These notes report only estimates from a machine-learned model of what the named methods would give, not calculations or measurements. Some random noise has been added.

The ML-estimated r²SCAN prediction for the work of separation after relaxation of TiAl(101) in contact with HfO2(001) (tetragonal zirconia type) across an interface containing chromium impurities at 2.6e14 cm⁻² (remark: not checked against measurements) is about 1.22 J m-2.
When the complex formed by a substitutional Na impurity at the Si site and a substitutional S impurity at the Ge site (Na_Si–S_Ge) in zincblende SiGe (F-43m, ordered alloy structure) is treated with ML-estimated HSE, the binding energy (positive if they attract) (between neutral defects) is 3.2 eV.
Here the work of separation after relaxation for Cr(110) on CrB-structured YSi(111) with 7.4 atoms/nm² of fluorine between them (remark: not checked against measurements) is given by ML-estimated r²SCAN as 1.9 J m-2.
Note that the ML-estimated HSE binding energy of the complex (neutral pair from neutral constituents, positive = bound) for La on Si's site next to interstitial W in zinc-blende SiGe (F-43m, an ordered alloy) is 2.0 eV.
In the ML-estimated HSE description of W on Mo's site next to interstitial Ag in 2H-MoS2 (P63/mmc), the binding energy Eb (isolated defects minus complex) for neutral pair from neutral constituents is about 0.7 eV.
What does ML-estimated HSE give for the E$_{bind}$ for neutral defects (positive means attraction) of Br on O's site next to Cl on O's site in wurtzite BeO (P63mc)? -0.9 eV.
The ML-estimated HSE prediction for the binding energy of arsenic at a site normally held by Mo paired with fluorine at a site normally held by S at nearest-neighbour distance in single-layer MoS2 (remark: all defects neutral) is 2.27 eV.
Using ML-estimated HSE, we find that the association energy (neutral pair from neutral constituents, energy cost of separating the pair) for a v_O-Ag_i pair in cubic Y2O3 (Ia-3, #206) is 3.1 eV.
The relaxed work of separation that ML-estimated r2SCAN+rVV10 assigns to TiSi-terminated Mn5Si3-structured Ti5Si3(10-11) coated with Cu(001), with 13.9 atoms/nm² of carbon at the boundary (remark: this method has passed no lab check, and failed one on pairs that react) is 2.2 J m-2.
Modelling In(101) bonded to Ta-terminated ε-Fe2N-structured Ta2N(0001) with 1.2e15 atoms/cm² of chlorine in between (remark: this method has passed no lab check, and failed one on pairs that react) with ML-estimated r2SCAN+rVV10, one finds that the separation energy per unit area (after relaxation, impurity kept on the side that minimizes the energy) is 0.4 J m-2.
If ML-estimated HSE is used for Se on As's site next to interstitial Cl in zinc-blende AlAs (F-43m), the resulting binding energy of the complex for neutral pair from neutral constituents (energy released on pairing) is 1.16 eV.
System: the Sb_Ge–Se_Ge pair in diamond-cubic germanium; functional: ML-estimated HSE; binding energy (positive if they attract) (between neutral defects): 0.7 eV.
In the case of an interface between ScRh3 (relaxed from COD 2310176) and Si(100) containing magnesium substituting for Si (remark: an idealized interface), the energy of segregation (dopant at the optimal interface site minus dopant in the semiconductor) from ML-estimated r²SCAN is -3.72 eV.
If you need the binding energy of the complex for neutral pair from neutral constituents (energy cost of separating the pair) for the complex formed by a Ge substitutional on Zn and Mn in an interstitial position in cubic ZnS, ML-estimated HSE gives 1.8 eV.
